Estimates for ideal, clean interfaces

Compound	Functional	Remark	Ideal work of separation [J/m²]
YB₂(11-20)/RuP₂(101) interface	ML-predicted r²SCAN+rVV10	this method failed a lab check: work of separation	3.06
PbSe(100)/Sr₄P₂O(001) interface	ML-predicted r²SCAN+rVV10	-	0.81
Th(111)/Ti₃AlC₂(0001) interface	ML-predicted r²SCAN+rVV10	-	3.01
SrO(001) (rock salt type)–Ca(111) interface	ML-predicted r²SCAN+rVV10	this method failed a lab check: a work of adhesion's change between two substrates	0.78
CuAl(10-1)/Pa(101) interface	ML-predicted r²SCAN+rVV10	-	3.22
C2/m NbAs2(20-1) on Fm-3m Pd(100)	ML-predicted r²SCAN+rVV10	-	3.39
Bi(0001) on B-ended MgB2(0001) (aluminium diboride structure)	ML-predicted r²SCAN+rVV10	this method has passed no lab check, and failed one on pairs that react	1.38
Cmcm TiSi2(010) on P-43m Cu3TaSe4(100)	ML-predicted r²SCAN+rVV10	this method failed a lab check: work of separation	1.41
P63/mmc Re(0001) on Pnma TcP3(100)	ML-predicted r²SCAN+rVV10	this method failed a lab check: work of separation	3.61
Nb(110)/TmNiSb(100) interface	ML-predicted r²SCAN+rVV10	this method failed a lab check: work of separation	2.86
AlSb(100)/MgSe₂(100) interface	ML-predicted r²SCAN+rVV10	-	0.96
Fm-3m HfN(100) on P21/c Ba2TiO4(001)	ML-predicted r²SCAN+rVV10	this method failed a lab check: work of separation	1.18